Estimates for ideal, clean interfaces

monoclinic Ba$_{2}$ZnO$_{3}$(010)/rhombohedral LiRhO$_{2}$(10-14) was studied in ML-predicted r2SCAN+rVV10, where its work per unit area to separate the interface into two free surfaces equals 0.77 J/m^2.
tetragonal Nb$_{4}$O$_{5}$(100)/trigonal Co$_{2}$AlSi$_{2}$(11-20) was studied in ML-predicted r2SCAN+rVV10, where its work per unit area to separate the interface into two free surfaces equals 3.41 J/m^2.
Within ML-predicted r2SCAN+rVV10, a Pt(001)/W-terminated W$_{2}$B(001) (CuAl2 structure) stack (remark: this method has passed no lab check, and failed one on pairs that react) is found to have a reversible work per unit area to separate the interface into two free surfaces of 6.7 J/m^2.
Within ML-predicted r2SCAN+rVV10, orthorhombic Ca$_{3}$SiO(001)/tetragonal HgCdTe$_{2}$(100) [zincblende (110)] is found to have a work per unit area to separate the interface into two free surfaces of 1.39 J/m^2.
Within ML-predicted r2SCAN+rVV10, Cmcm YSi(010) on R3m RbIO3(11-20) (remark: this method failed a lab check: work of separation) is found to have a work per unit area to separate the interface into two free surfaces of 2.86 J/m^2.
Within ML-predicted r2SCAN+rVV10, Ti(0001) on N-ended TaN(11−21) (ε-TaN structure) (remark: this method has passed no lab check, and failed one on pairs that react) is found to have a reversible work per unit area to separate the interface into two free surfaces of 5.03 J/m^2.
I4/mmm WSi2(001) on R-3m RbNdS2(0001) was studied in ML-predicted r2SCAN+rVV10 (remark: this method failed a lab check: work of separation), where its work per unit area to separate the interface into two free surfaces equals 0.27 J/m^2.
P212121 BaSiO3(001) on P-3m1 CaMg2Sb2(10-11) was studied in ML-predicted r2SCAN+rVV10, where its work per unit area to separate the interface into two free surfaces equals 0.71 J/m^2.
cubic Rh(110)/cubic Cu$_{3}$Au(110) was studied in ML-predicted r2SCAN+rVV10, where its work per unit area to separate the interface into two free surfaces equals 4.87 J/m^2.
Fd-3m LaRu2(100) on I4/m Zr5Te4(110) was studied in ML-predicted r2SCAN+rVV10, where its work per unit area to separate the interface into two free surfaces equals 1.88 J/m^2.
Within ML-predicted r2SCAN+rVV10, monoclinic Pt$_{6}$Si$_{5}$(001)/rhombohedral InSe(0001) (remark: this method failed a lab check: work of separation) is found to have a work per unit area to separate the interface into two free surfaces of 0.61 J/m^2.
Within ML-predicted r2SCAN+rVV10, hexagonal Lu(10-10)/cubic AgI(110) (remark: this method failed a lab check: work of separation) is found to have a work per unit area to separate the interface into two free surfaces of 1.91 J/m^2.
Within ML-predicted r2SCAN+rVV10, rhombohedral CuInO$_{2}$(11-20)/rhombohedral CuAlO$_{2}$(01-12) is found to have a work per unit area to separate the interface into two free surfaces of 1.13 J/m^2.
cubic SmRh(111)/trigonal Sb$_{2}$Te(0001) was studied in ML-predicted r2SCAN+rVV10, where its work per unit area to separate the interface into two free surfaces equals 2.19 J/m^2.
Within ML-predicted r2SCAN+rVV10, Fd-3m Mg2GeO4(110) on Pnma LaScO3(100) is found to have a work per unit area to separate the interface into two free surfaces of 3.11 J/m^2.
a Cd(0001)/LiGaO$_{2}$(010) (β-NaFeO2 structure) stack was studied in ML-predicted r2SCAN+rVV10 (remark: this method failed a lab check: a work of adhesion's change between two substrates), where its reversible work per unit area to separate the interface into two free surfaces equals 0.66 J/m^2.